Q: What does ML-r²SCAN give for Zr₃ScPd₄ intermetallic (P4/mmm, #123)?
A: The elastic stiffness constant C66 is 29 GPa.

Q: What does ML-r²SCAN give for Y4Rh3Ga (P4/mmm)?
A: The elastic stiffness constant C66 is 36 GPa.

Task: estimate the ML-r²SCAN+rVV10 result for thulium sodium telluride (TmNaTe₂) (P4̄2₁m, #113).
Answer: elastic stiffness constant C66 28 GPa

Task: estimate the ML-r²SCAN result for Li₂La₂Mg₃ intermetallic (Cmcm, #63).
Answer: elastic stiffness constant C66 23 GPa